Calculated results with some random noise added

approximate HSE06 gives Sn substituting for Ga adjacent to one Li atom in place of a host Ga atom in β-Ga2O3 a pair binding energy at total charge +1 of 0.19 eV. approximate HSE06 gives As in place of one Si atom next to Be on the Si site in 4H-SiC a binding energy at E_F = mid-gap of 1.03 eV. approximate HSE06 predicts that an interstitial Li atom directly beside one Y atom in place of a host Hf atom in monoclinic HfO2 (remark: some electrons of Y_Hf–Li_i(-2) may be the host's own; some electrons of Li_i(-1) may be the host's own) has a binding energy (positive if they attract) (Fermi level at the conduction band's bottom) of 0.07 eV. approximate HSE06 predicts that Ta on interstitial sites carrying total charge +5 in Al2O3 (θ-phase) (remark: r2SCAN's barrier changed by +0.77 eV from the smaller supercell to the larger, so it may not be converged in the cell's size; In r2SCAN a form with the displaced host atom further from the guest, or the host further rearranged, lies up to 0.3 eV below the lowest compact form; The r2SCAN search in 240 sites also met a path whose top is at only about 2.1 eV) has a migration barrier (along [0 1 0]) of 2.7 eV. approximate HSE06 predicts that diffusing C interstitials [0] in α-quartz SiO2 (remark: The r2SCAN search in 72 sites also met a path whose top is at only about 2.5 eV; The lowest form's or the saddle's largest moves, in the smaller cell and then in HSE06, add up to over 0.8 Å, so HSE06's value is less sure) has a kinetic barrier to long-range diffusion (in all three dimensions) of 3.64 eV. approximate HSE06 predicts that Al at a Ga site paired with a F_N substitution in wurtzite GaN has an energy lowering upon pairing, Al_Ga(0) + F_N(+2) → Al_Ga–F_N(+2) of 0.15 eV. approximate HSE06 gives bismuth on the silicon site paired with a chlorine interstitial in c-Si a binding energy, neutral complex from neutral partners of 0.74 eV. approximate HSE06 predicts that a single N atom replacing Se paired with a single Nb atom replacing W at nearest-neighbour distance in 2H-WSe2 (P63/mmc) has a binding energy evaluated at mid-gap of -0.58 eV. approximate HSE06 predicts that the nearest-neighbour pair of the C_O substitutional defect and the Ti_Zr substitutional defect in monoclinic ZrO2 (remark: the host may rearrange around C_O–Ti_Zr(+6); C_O–Ti_Zr(+6) may not be converged; C_O(+6) may not be converged) has a binding energy (positive if they attract) (C_O(+6) + Ti_Zr(0) → C_O–Ti_Zr(+6)) of 0.34 eV. approximate HSE06 predicts that a vacancy on the In site beside S at a P site in zinc-blende InP (remark: S_P–v_In can rearrange into a lower defect; v_In can rearrange into a lower defect) has a binding energy (attraction positive) for S_P(+1) + v_In(-1) → S_P–v_In(0) of 0.89 eV. approximate HSE06 predicts that a nearest-neighbor pair of Ti in place of one Al atom and substitutional Sc on the Al sublattice in 2H-AlN has an association energy for Sc_Al(0) + Ti_Al(0) → Sc_Al–Ti_Al(0) of 0.23 eV. approximate HSE06 predicts that the Ga_Hf-Ta_Hf complex in HfZrO4 (Pc) (an ordered alloy) has a fixed-charge binding energy for Ga_Hf(-1) + Ta_Hf(+1) → Ga_Hf–Ta_Hf(0) of 0.03 eV. approximate HSE06 predicts that substitutional Si on the In site with a vacancy on the In sublattice as its nearest neighbour in bixbyite In2O3 has a binding energy for all-neutral constituents of 1.18 eV. approximate HSE06 gives S in place of one As atom next to Si on the Ga site in zinc-blende GaAs (F-43m) a binding energy (positive if they attract) (S_As(+1) + Si_Ga(+1) → S_As–Si_Ga(+2)) of -0.55 eV. approximate HSE06 predicts that Si on the Sc sublattice and the V_Sc defect on neighbouring sites in bixbyite Sc2O3 (remark: the host may rearrange around Si_Sc–v_Sc(+1)) has a transition level below conduction band (+1/-2) of 4.32 eV.